- Sr2Zn4Sn5As7P3 (Cmcm): ML-r2SCAN+rVV10 (remark: without LO-TO splitting) maximum zone-center phonon frequency (no LO-TO splitting) 336 cm-1
- Tm2MnGe4O12 (P-1): ML-r2SCAN+U (remark: without LO-TO splitting) maximum zone-center phonon frequency (no LO-TO splitting) 883 cm-1
- LuLaO3 (P-1): ML-PBEsol+U (remark: without LO-TO splitting) maximum zone-center phonon frequency (no LO-TO splitting) 601 cm-1
- Ca2BiO2(VO4) (Cmc21): ML-DFT (r2SCAN) (remark: without LO-TO splitting) maximum zone-center phonon frequency (no LO-TO splitting) 891 cm-1
- CaVO3F (Pnma): ML-DFT (r2SCAN) (remark: without LO-TO splitting) maximum zone-center phonon frequency (no LO-TO splitting) 986 cm-1
- Ta3Zn2Si2Ni4B2 (P21/m): ML-DFT (r2SCAN) (remark: without LO-TO splitting) maximum zone-center phonon frequency (no LO-TO splitting) 708 cm-1
- Cu2SnO4 (I41/amd): ML-PBEsol+U (remark: without LO-TO splitting) maximum zone-center phonon frequency (no LO-TO splitting) 683 cm-1
- MgGeTeO6 (P42nm): ML-r2SCAN+U (remark: without LO-TO splitting) maximum zone-center phonon frequency (no LO-TO splitting) 827 cm-1
- MgZn2WSe6 (R3): ML-DFT (r2SCAN) (remark: without LO-TO splitting) maximum zone-center phonon frequency (no LO-TO splitting) 295 cm-1
- K3Zn2HF6 (I4/mmm): ML-r2SCAN0 (remark: without LO-TO splitting) maximum zone-center phonon frequency (no LO-TO splitting) 1117 cm-1
- La2MgS4 (I-42d): ML-r2SCAN+rVV10 (remark: without LO-TO splitting) maximum zone-center phonon frequency (no LO-TO splitting) 333 cm-1
- Ba2Pb(OH)6 (R-3): ML-DFT (r2SCAN) (remark: without LO-TO splitting) maximum zone-center phonon frequency (no LO-TO splitting) 3674 cm-1
- Pt2ThS4 (I41/a): ML-DFT (r2SCAN) (remark: without LO-TO splitting) maximum zone-center phonon frequency (no LO-TO splitting) 411 cm-1
- BaAu2O2 (I4/mmm): ML-DFT (r2SCAN) (remark: without LO-TO splitting) maximum zone-center phonon frequency (no LO-TO splitting) 577 cm-1
- Y4MgSe7 (Cm): ML-DFT (r2SCAN) (remark: without LO-TO splitting) maximum zone-center phonon frequency (no LO-TO splitting) 260 cm-1
- MnThO3 (Cmcm): ML-r2SCAN+rVV10 (remark: without LO-TO splitting) maximum zone-center phonon frequency (no LO-TO splitting) 642 cm-1
- NdMoSi3 (I4mm): ML-DFT (r2SCAN) (remark: without LO-TO splitting) maximum zone-center phonon frequency (no LO-TO splitting) 391 cm-1
- Ba3Ga2O6 (R-3): ML-hybrid DFT (HSE06) (remark: without LO-TO splitting) maximum zone-center phonon frequency (no LO-TO splitting) 748 cm-1
- ZnIn2O4 (Pnma): ML-r2SCAN+rVV10 (remark: without LO-TO splitting) maximum zone-center phonon frequency (no LO-TO splitting) 688 cm-1
- Tl5Cd4Hg3I2Cl17 (P21): ML-r2SCAN+rVV10 (remark: without LO-TO splitting) maximum zone-center phonon frequency (no LO-TO splitting) 292 cm-1
- CaZn2NiB4O10 (C2): ML-PBE0 (remark: without LO-TO splitting) maximum zone-center phonon frequency (no LO-TO splitting) 1397 cm-1
- MgSiN2 (Pbca): ML-DFT (r2SCAN) (remark: without LO-TO splitting) maximum zone-center phonon frequency (no LO-TO splitting) 1028 cm-1
- ZrPo2 (P63mc): ML-r2SCAN+rVV10 (remark: without LO-TO splitting) maximum zone-center phonon frequency (no LO-TO splitting) 202 cm-1
- La6TiGe2S14 (P21): ML-DFT (r2SCAN) (remark: without LO-TO splitting) maximum zone-center phonon frequency (no LO-TO splitting) 421 cm-1
- FeZrF7 (P21): ML-DFT (r2SCAN) (remark: without LO-TO splitting) maximum zone-center phonon frequency (no LO-TO splitting) 672 cm-1
- La3Fe5HfO14 (P321): ML-DFT (r2SCAN) (remark: without LO-TO splitting) maximum zone-center phonon frequency (no LO-TO splitting) 738 cm-1
- Bi2NiO4 (P42/ncm): ML-r2SCAN+U (remark: without LO-TO splitting) maximum zone-center phonon frequency (no LO-TO splitting) 634 cm-1
- AlNdTeO6 (C2/m): ML-r2SCAN+U (remark: without LO-TO splitting) maximum zone-center phonon frequency (no LO-TO splitting) 790 cm-1
- Mg2GaNbN4 (I-4): ML-DFT (r2SCAN) (remark: without LO-TO splitting) maximum zone-center phonon frequency (no LO-TO splitting) 784 cm-1
- Cr2Ti2O7 (I4/m): ML-r2SCAN+U+rVV10 (remark: without LO-TO splitting) maximum zone-center phonon frequency (no LO-TO splitting) 834 cm-1
- K3MnO4 (I-42m): ML-r2SCAN+U (remark: without LO-TO splitting) maximum zone-center phonon frequency (no LO-TO splitting) 787 cm-1
- ZnCd2Bi2Sb4Te8S4 (Cmce): ML-r2SCANh (remark: without LO-TO splitting) maximum zone-center phonon frequency (no LO-TO splitting) 291 cm-1